crystal; space group; system; method; remark; result
K2Pd5NiH2; P4/mmm, no. 123; -; ML-GGA-PBEsol; -; ΔH_f -0.04 eV atom⁻¹
SnCuCa2S5; Cmc21, no. 36; -; ML-r2SCAN+rVV10; without LO-TO splitting; highest phonon wavenumber at q = 0 (without LO–TO splitting) 370 1/cm
TiN(001)/ZrO2(100) (polar orthorhombic hafnia structure) stack; -; -; ML-r2SCAN+rVV10 with HSE06 band edges; -; E_c − E_F at the interface 1.19 eV
InNbO4; P2/c; Ti on Nb's site, in the growth that favours it most; ML-r2SCAN with HSE06 band edges; further charges may be stable; defect formation enthalpy with the Fermi energy at midgap -0.04 eV
Sr5Zn2In; I4/mcm; -; ML-r²SCAN; -; compression modulus 22.6 GPa
Na2O2; P63/mmc, no. 194; Na diffusing interstitially, ion charge: 1, path: the easiest; ML-r2SCAN on a learned potential's paths; -; E_m 0.24 eV
Fe3V2Ge; P63/mmc, no. 194; -; ML-r²SCAN; -; electron-phonon resistivity at 300 K 87 micro-ohm cm
InCa3O (210); Pm-3m, no. 221; -; ML-r²SCAN; -; vacuum work function 2.88 eV
Ga3Cu4MgY2; P-4m2, no. 115; -; ML-r²SCAN; -; predicted electronic band gap 0.00 eV
ScY7S12; C2/c, no. 15; -; ML-r²SCAN; -; direction-averaged coefficient of linear thermal expansion (CLTE) at room temperature 8.6 ppm/K
GaZnNiTi; R3m, no. 160; -; ML-r²SCAN; -; modulus of rigidity 60 GPa
SbAsTe3 (201); C2/m, no. 12; from the bulk band edges; ML-r2SCAN+rVV10; -; IP 4.76 eV
YScNi8W4; C2/m; -; ML-r²SCAN; -; ΔH_f -0.16 eV atom⁻¹
CaSiP2; I-42d, no. 122; P-on-Ca antisite; ML-r2SCAN with HSE06 band edges; further charges may be stable; (+1/0) CTL above the VBM 0.78 eV
P63/mmc Ru(0001) on P63/mmc YSF(0001); -; -; ML-r2SCAN+rVV10 with HSE06 band edges; this method failed a lab check; E_c − E_F at the interface 1.25 eV
Ga4AuNd; Cmcm, no. 63; neutral Nd vacancy, Nd-rich; ML-r²SCAN; -; defect formation energy 3.06 eV
SiP; Cmc21, no. 36; P-site O, in the growth that favours it most; ML-r2SCAN+rVV10 with HSE06 band edges; further charges may be stable; defect formation enthalpy with the Fermi energy at midgap 2.55 eV
Ca2AlB7; P31m; (0001) surface; an ML model of the study of adsorption in HSE06+D4 (starting from r2SCAN's structures); -; HSE06-D4 E_ad of O -2.25 eV
amorphous Ge23Se23W54; -; -; ML-r2SCAN+rVV10; a learned potential made the glass; Young's modulus E 100 GPa
YNi on AlN(0001); -; -; ML-r2SCAN with HSE06 band edges; this method failed a lab check; E_c − E_F at the interface 2.63 eV
amorphous Si85O15 at 2.329 g/cm³; -; -; ML-r²SCAN; a learned potential made the glass; static relative permittivity 14.8
tetragonal BaZrN2(001)/hexagonal MoSe2(0001) stack; -; -; ML-r2SCAN+rVV10 with HSE06 band edges; -; valence band discontinuity ΔE_v (positive if higher in BaZrN2) 0.70 eV
P63/mmc NiSb(10-11) on R-3m KPrTe2(10-14); -; -; ML-r2SCAN+rVV10 with HSE06 band edges; "this method failed a lab check; 4f levels left out"; E_c − E_F at the interface 0.66 eV
cubic CaO(100)/tetragonal CuAlS2(101) stack; -; -; ML-r2SCAN+rVV10 with HSE06 band edges; -; valence band discontinuity ΔE_v (positive if higher in CaO) -0.47 eV